Si(111) with an YNi overlayer; ML-r²SCAN with HSE06 band edges (remark: this method failed a lab check); electron barrier 0.35 eV
LiNbFe2SiP (P4/nmm); ML-r2SCAN; bulk modulus 117 GPa
fcc Co, single silicon impurity atom; ML-r2SCAN; heat of solution from its element -1.11 eV
amorphous Te82Nb11Pb7; ML-r²SCAN with HSE06's shift (remark: a learned potential made the glass; this method failed a lab check); estimated Tauc gap 0.63 eV